# A fitted model's guesses for materials that may not exist

Crystal; Space group; Functional; Absorption cross section per unit volume of a small sphere in water from 400 to 700 nm [μm²/μm³]
Ca3Cu4Mg; #123; ML-r²SCAN; 35.3
YIr12B6; R-3m; ML-r²SCAN; 11.2
Ga2PrRu3; #8; ML-r²SCAN; 14.5
BaGa3La5; #14; ML-r²SCAN; 17.2
BaCaPd4; #216; ML-r²SCAN; 17.8
CaCo3Fe3La6P5; #59; ML-r²SCAN; 16.2
LaPbPt2Sb; #129; ML-r²SCAN; 16.9
La4MgCo; F-43m; ML-r²SCAN; 16.3
AlFe4Sn; #123; ML-r²SCAN; 16.0
Ga2Sn2Sr3; #12; ML-r²SCAN; 14.3
Al5Sr2Y; #194; ML-r²SCAN; 15.1
Sr5TiAl6; Immm; ML-r²SCAN; 19.5
Hf16Zr2W3C17; C2/m; ML-r²SCAN; 14.9
AlAu2CoSn2; #25; ML-r²SCAN; 12.0
Cr2Ge5; #59; ML-r²SCAN; 8.22
LaPd; #62; ML-r²SCAN; 18.5
Ga3W2Zn9; #164; ML-r²SCAN; 8.42
HfPPdScZr4; #166; ML-r²SCAN; 15.6
TiPdNi2Pt2Al2; P-4m2; ML-r²SCAN; 13.0
AlCa5Fe4; #123; ML-r²SCAN; 26.7
AuCu4Ga2; #71; ML-r²SCAN; 19.8
AuCu3Mn2Zn2; #31; ML-r²SCAN; 20.6
MnRh2Te; #187; ML-r²SCAN; 13.7
Cu5NbPd6; #65; ML-r²SCAN; 11.2